Estimates, from a fitted model

# ML-estimated fundamental band gap [electron volts]
SrZnSeO is 3.07
Li15Sb2As3Se12S6 is 1.92
SrLa2CuO5 is 2.09
Cu0.95Ni0.05F2 is 3.78
YSbSe2O (space group P4/nmm) is 0.88
SrCl1.94Br0.06 is 7.42
Er2TeO6 is 4.20
K3FeC6Ru6 is 1.39
EuMn1.8Al0.2O5 is 1.48
Mn2GeTe4 is 0.73
Zn0.99Mg0.01SiN2 is 4.56
Bi2Ca0.75Mg0.25S4 is 1.17
Er0.6In1.4S3 (space group Pbca) is 1.53
Ni0.99Fe0.01O is 3.76
RbNbS3 is 1.15
Li0.15Na0.85AsSe2 is 1.71